All values below are estimates from a machine-learned model of what the named method would give, not calculations or measurements. Some random noise has been added.

The work of separation (relaxed separated slabs minus the joined interface, per unit area, with the impurity on its preferred side) for Ni(111) on ZrSiO4(101) (zircon type) with a sheet density of 6.8e14 N atoms per cm² where the two meet (remark: not checked against measurements), according to ML-estimated DFT (r2SCAN), is 1.20 J/m2.
The ML-estimated hybrid DFT (HSE06) data give the binding energy (positive if they attract) (between neutral defects) for Ni_Ge-Liᵢ in zincblende SiGe (ordered alloy) as about 1.51 eV.
In this work, the interfacial segregation energy (energy at the preferred interface site, taking the semiconductor interior as zero) for a single Ru interstitial at an interface site in the NbRh3/Si(100) stack (remark: an idealized interface) at the ML-estimated DFT (r2SCAN) level is -2.1 eV.
We consider Rh(111) deposited over Cl at an areal density of 9.7 nm^-2 on Li2CO3(001) (zabuyelite type) (remark: this method failed a lab check: a work of adhesion's change between two substrates), for which the ML-estimated r2SCAN+rVV10 work of separation is about 0.5 J/m2.
If ML-estimated hybrid DFT (HSE06) is used for Zn at an interstitial site held at a vacancy whose nearest neighbours include three Sn in Si, the resulting trapping energy (energy released when the neutral cluster binds one more neutral interstitial) is 3.0 eV.
The ML-estimated hybrid DFT (HSE06) number for the pairing energy (isolated defects minus complex) for neutral pair from neutral constituents of Na on Si's site next to Re on Si's site in zinc-blende SiGe (F-43m, an ordered alloy) is about 1.18 eV.
With exchange and correlation described by ML-estimated DFT (r2SCAN), the dopant segregation energy (best interface site relative to the semiconductor interior, negative if the interface is preferred) for Ag at an interstitial site placed at the CoSi2-on-SiGe(100) interface (remark: an idealized interface) is -2.0 eV.
Method: ML-estimated DFT (r2SCAN); property: relaxed separation energy per unit area; structure: Ti(0001) on SnO2(110) (rutile type) with Si at 7.0 atoms per nm² where the two meet (remark: not checked against measurements); value: 3.3 J/m2.
If ML-estimated hybrid DFT (HSE06) is used for the Ga_Si–Nb_i complex in Si, the resulting binding energy (positive if they attract) (between neutral defects) is 1.49 eV.
With the ML-estimated hybrid DFT (HSE06) functional, the sequential binding energy (energy with which the preformed neutral cluster holds one further neutral interstitial) for the complex formed when the Hf_i defect joins a dopant-vacancy complex of composition Te3V in diamond cubic silicon works out to 1.5 eV.
The table lists the ML-estimated hybrid DFT (HSE06) binding energy (positive if they attract) (between neutral defects) for a defect pair of a gallium-on-copper substitution and a scandium interstitial in cuprite (copper(I) oxide) as about 1.3 eV.
What does ML-estimated DFT (r2SCAN) give for the segregation energy (dopant energy at the best interface site minus that inside the semiconductor) of interstitial vanadium located at the Si(110)/EuSi2 (ThSi2 type) boundary (remark: an idealized interface)? -2.3 eV.
Method: ML-estimated hybrid DFT (HSE06); property: stepwise interstitial binding energy; structure: one Al atom in an interstitial position trapped by the dopant-decorated vacancy In2V in diamond cubic Si (Fd-3m) (remark: all defects neutral); value: about 3.84 eV.
